Estimated by a model fitted to DFT

compound  theory  remark  result
film of PrHg(110) on PrMg(110)  ML-predicted r2SCAN+rVV10  -  work per unit area to separate the interface into two free surfaces 2.08 J m⁻²
film of Pd₃S(001) on HoHg(110)  ML-predicted r2SCAN+rVV10  -  work per unit area to separate the interface into two free surfaces 3.37 J m⁻²
film of Zr₅Ge₃(101̄0) on ZnAl₂O₄(110)  ML-predicted r2SCAN+rVV10  this method failed a lab check: work of separation  work per unit area to separate the interface into two free surfaces 2.53 J m⁻²
film of V₃Si(110) on AgSbF₆(110)  ML-predicted r2SCAN+rVV10  this method failed a lab check: work of separation  work per unit area to separate the interface into two free surfaces 4.37 J m⁻²
film of NdPt₂(110) on Ge(110)  ML-predicted r2SCAN+rVV10  this method failed a lab check: work of separation  work per unit area to separate the interface into two free surfaces 2.69 J m⁻²
Fm-3m Ag(111) on Fm-3m Al(110)  ML-predicted r2SCAN+rVV10  -  work per unit area to separate the interface into two free surfaces 1.84 J m⁻²
film of LaS(100) on Cr₂AlC(0001)  ML-predicted r2SCAN+rVV10  -  work per unit area to separate the interface into two free surfaces 2.11 J m⁻²
C2 Ni5Ge3(100) on P21/c TaON(11-1)  ML-predicted r2SCAN+rVV10  this method failed a lab check: work of separation  work per unit area to separate the interface into two free surfaces 1.82 J m⁻²
film of SrWO₄(001) on hexagonal GaN(112̄0)  ML-predicted r2SCAN+rVV10  -  work per unit area to separate the interface into two free surfaces 1.6 J m⁻²
C2/c Ta6S(001) on Pnma SrH2(100)  ML-predicted r2SCAN+rVV10  this method failed a lab check: work of separation  work per unit area to separate the interface into two free surfaces 1.68 J m⁻²
LaGaO₃(120) (orthorhombic perovskite type)/AgMg(110) interface  ML-predicted r2SCAN+rVV10  this method failed a lab check: a work of adhesion's change between two substrates  reversible work per unit area to separate the interface into two free surfaces 1.27 J m⁻²
film of Ta₂B(101) on VIr₃(100)  ML-predicted r2SCAN+rVV10  -  work per unit area to separate the interface into two free surfaces 5.55 J m⁻²
film of WC(112̄0) on Mo₅Si₃(101)  ML-predicted r2SCAN+rVV10  -  work per unit area to separate the interface into two free surfaces 5.48 J m⁻²
Fm-3m Ar(100) on P-3m1 Sm2O2S(0001)  ML-predicted r2SCAN+rVV10  -  work per unit area to separate the interface into two free surfaces 0.15 J m⁻²
film of Cu(100) on BaZnO₂(101̄0)  ML-predicted r2SCAN+rVV10  this method failed a lab check: work of separation  work per unit area to separate the interface into two free surfaces 1.4 J m⁻²
film of InAs(100) on SiSe₂(010)  ML-predicted r2SCAN+rVV10  -  work per unit area to separate the interface into two free surfaces 0.39 J m⁻²
film of ScPd₃(100) on TiRu(100)  ML-predicted r2SCAN+rVV10  -  work per unit area to separate the interface into two free surfaces 4.47 J m⁻²
P42/mnm MoO2(001) on F-43m BAs(110)  ML-predicted r2SCAN+rVV10  this method failed a lab check: work of separation  work per unit area to separate the interface into two free surfaces 1.54 J m⁻²
film of Cr₃C(010) on Ni₃B(010)  ML-predicted r2SCAN+rVV10  -  work per unit area to separate the interface into two free surfaces 7.16 J m⁻²
film of TaNi₃(100) on LaH₂(110)  ML-predicted r2SCAN+rVV10  -  work per unit area to separate the interface into two free surfaces 1.89 J m⁻²
P63/mcm Ta5N6(0001) on P63/mmc Co(0001)  ML-predicted r2SCAN+rVV10  -  work per unit area to separate the interface into two free surfaces 3.06 J m⁻²
film of Cr₃Si(111) on TaP(101)  ML-predicted r2SCAN+rVV10  -  work per unit area to separate the interface into two free surfaces 4.37 J m⁻²
film of CuAl₂(211) on ilmenite-type CaSnO₃(0001)  ML-predicted r2SCAN+rVV10  this method failed a lab check: work of separation  work per unit area to separate the interface into two free surfaces 0.9 J m⁻²
Fm-3m CoSi2(110) on Pm-3m VRh3(111)  ML-predicted r2SCAN+rVV10  -  work per unit area to separate the interface into two free surfaces 4.62 J m⁻²
film of Ti₃AlC(110) on SiC(110) [F4̄3m]  ML-predicted r2SCAN+rVV10  this method failed a lab check: work of separation  work per unit area to separate the interface into two free surfaces 4.9 J m⁻²
film of AlTi₄N₃(0001) on YGe₃(001)  ML-predicted r2SCAN+rVV10  -  work per unit area to separate the interface into two free surfaces 3.52 J m⁻²
I-4 Zr3Te(110) on I4/mmm TiAl3(001)  ML-predicted r2SCAN+rVV10  -  work per unit area to separate the interface into two free surfaces 3.68 J m⁻²
film of FeSe₂(010) on AlAsO₄(011̄2)  ML-predicted r2SCAN+rVV10  -  work per unit area to separate the interface into two free surfaces 0.69 J m⁻²
Pm-3n Cr3Si(111) on Pm-3m Cu3Au(111)  ML-predicted r2SCAN+rVV10  -  work per unit area to separate the interface into two free surfaces 3.45 J m⁻²
SiO₂(110) (rutile structure)/Re(0001) interface  ML-predicted r2SCAN+rVV10  this method failed a lab check: a work of adhesion's change between two substrates  reversible work per unit area to separate the interface into two free surfaces 1.22 J m⁻²
film of TiC(100) on SrTiO₃(110)  ML-predicted r2SCAN+rVV10  this method failed a lab check: work of separation  work per unit area to separate the interface into two free surfaces 0.87 J m⁻²
film of Ti₅Si₄(101) on TaTe₄(100)  ML-predicted r2SCAN+rVV10  -  work per unit area to separate the interface into two free surfaces 1.61 J m⁻²